{"formula": "AgGdO2", "sg": "R-3m", "xc": "ML-r2SCAN", "directionally averaged lattice thermal conductivity κl at 300 K for a monoisotopic composition (Peierls–Boltzmann equation, r2SCAN) [W m⁻¹ K⁻¹]": 12.3}
{"formula": "(101̄3) WSrON₂ surface", "sg": "P3₁, no. 144", "case": "from the bulk band edges", "xc": "ML-HSE06", "ionisation energy [eV]": 5.69}
{"formula": "PdSn₄ contact to c-BN(110)", "xc": "ML-r2SCAN with HSE06 band edges", "remark": "this method failed a lab check", "ΦBn [eV]": 2.25}
{"formula": "monolayer SnS2 on WSi2(110)", "xc": "ML-r2SCAN+rVV10 with HSE06 band edges", "remark": "this method failed a lab check", "ΦBn [eV]": 0.37}
{"formula": "AlZr₃C₂", "sg": "P6₃/mmc, no. 194", "case": "neutral Va(Al) center, aluminum chemical potential at its upper limit", "xc": "ML-r2SCAN", "ΔEf [eV]": 2.54}
{"formula": "melt-quenched amorphous Cr₀.₃In₀.₂₂S₀.₄₈", "xc": "ML-r2SCAN+rVV10", "remark": "a learned potential made the glass", "density [g/cm³]": 4.67}
{"formula": "Zn₁₁Mg₂", "sg": "R3̄, no. 148", "xc": "ML-r2SCAN", "electron-phonon resistivity at 300 K [μΩ·cm]": 11.8}
{"formula": "(001) W₃Dy₃BrCl₂O₁₂ surface", "sg": "P2₁, no. 4", "xc": "ML-r2SCAN+rVV10", "remark": "4f levels left out", "ionisation energy [eV]": 8.02}
{"formula": "In₂Co₃Y", "sg": "P6/mmm, no. 191", "case": "neutral Va(Y) center, yttrium chemical potential at its upper limit", "xc": "ML-r2SCAN", "ΔEf [eV]": 2.92}
{"formula": "melt-quenched amorphous Ge₀.₁₉Te₀.₅₅Se₀.₂₆", "xc": "ML-r2SCAN+rVV10", "remark": "a learned potential made the glass", "elastic modulus [GPa]": 17.5}
{"formula": "(112) CaNb₂S₂₁P₆ surface", "sg": "C2/m, no. 12", "case": "from the bulk band edges", "xc": "ML-r2SCAN", "ionisation energy [eV]": 6.04}
{"formula": "melt-quenched amorphous SiNbLaOxNy (Si:Nb:La = 76:15:9, O:N = 78:22)", "xc": "ML-r2SCAN", "remark": "a learned potential made the glass", "estimated gap with tail states [eV]": 2.36}
{"formula": "VCoMg₁₄O₁₆", "sg": "Pmmm, no. 47", "xc": "ML-r2SCAN+U and HSE06", "high-frequency relative permittivity": 3.18}
{"formula": "arsenene monolayer on a Cu(100) electrode", "xc": "ML-r2SCAN+rVV10 with HSE06 band edges", "remark": "this method failed a lab check", "ΦBn [eV]": 0.70}
{"formula": "amorphous Fe60P21Al19 oxide", "xc": "ML-r2SCAN+rVV10", "remark": "a learned potential made the glass", "density [g/cm³]": 3.89}
{"formula": "(112) ZnLa₂O₄ surface", "sg": "I4/mmm, no. 139", "case": "from the bulk band edges", "xc": "ML-HSE06", "ionisation energy [eV]": 5.14}
{"formula": "MgLaRbSe₃", "sg": "Cmcm, no. 63", "xc": "ML-r2SCAN", "modulus of rigidity [GPa]": 11.1}
{"formula": "CaF2", "sg": "Fm-3m", "case": "(331) surface, from the bulk band edges", "xc": "ML-HSE06", "ionisation energy [eV]": 8.93}
{"formula": "(0001) V₂Sc₃B₁₂ surface", "sg": "P6/mmm, no. 191", "xc": "ML-r2SCAN", "WF [eV]": 4.18}
{"formula": "ZnNaBSe₃", "sg": "P1̄, no. 2", "xc": "ML-r2SCANh", "high-frequency relative permittivity": 4.62}
{"formula": "In₃ZnZr₂", "sg": "Cmmm, no. 65", "xc": "ML-r2SCAN+rVV10", "heat of formation [eV per atom]": -0.40}
{"formula": "SiPt₂Se₃S₃", "sg": "P4̄n2, no. 118", "xc": "ML-r2SCAN", "low-frequency dielectric constant": 11.0}
{"formula": "PbZrO₃(100) (Pbam) on AlGa₃N₄(010) (Cm) [wurtzite (11-20)]", "xc": "ML-r2SCAN+rVV10 with HSE06 band edges", "valence band offset (PbZrO₃ relative to AlGa₃N₄) [eV]": 0.61}
{"formula": "melt-quenched amorphous Sr₀.₃₄Al₀.₃Ta₀.₂₆Si₀.₁O₁.₆₄", "xc": "ML-r2SCAN", "remark": "a learned potential made the glass", "ΔEf [eV per atom]": -3.17}
{"formula": "CaHf₄P₆O₂₄", "sg": "R3̄, no. 148", "xc": "ML-r2SCAN", "mh [m_e]": 14.6}
{"formula": "GaMoTi₂", "sg": "Fm3̄m, no. 225", "xc": "ML-r2SCAN", "heat of formation [eV per atom]": -0.38}
{"formula": "Gd2BiO2", "sg": "I4/mmm", "case": "Bi and Gd on each other's sites, charge: 0", "xc": "ML-r2SCAN", "close anti-site pair energy [eV]": 7.78}
{"formula": "FeGeOTe", "sg": "P4/nmm, no. 129", "xc": "ML-r2SCAN", "remark": "without LO-TO splitting", "ω_max(Γ) [cm-1]": 440}
{"formula": "(100) V₂CuSe₄ surface", "sg": "Pm, no. 6", "xc": "ML-r2SCAN", "WF [eV]": 5.31}
{"formula": "Sn₂CsTe₃", "sg": "P6₃/mmc, no. 194", "xc": "ML-r2SCAN", "heat of formation [eV per atom]": -0.54}
{"formula": "ZnO/In₀.₀₆₂₅Al₀.₀₆₂₅Ga₀.₈₇₅N (substrate: ZnO(101̄0))", "xc": "ML-HSE06 + spin-orbit coupling", "remark": "this method failed a lab check", "valence band offset (ZnO relative to In₀.₀₆₂₅Al₀.₀₆₂₅Ga₀.₈₇₅N) [eV]": 0.01}
{"formula": "ScAl3", "sg": "Pm-3m", "xc": "ML-r2SCAN", "direction-averaged coefficient of linear thermal expansion (CLTE) at 300 K [ppm/K]": 12.2}